crystal & method & W$_{ad}$ (unrelaxed) [J/m²] \\
\hline
AuIn$_{2}$(111)/ML GeSe contact & ML-r²SCAN+rVV10 & 0.65 \\
TaC(100)/ML h-BN contact & ML-r²SCAN+rVV10 & 0.42 \\
TiS$_{2}$/ML PdSe$_{2}$ contact & ML-r²SCAN+rVV10 & 0.28 \\
Bi(0001)/ML BiOBr contact & ML-r²SCAN+rVV10 & 0.27 \\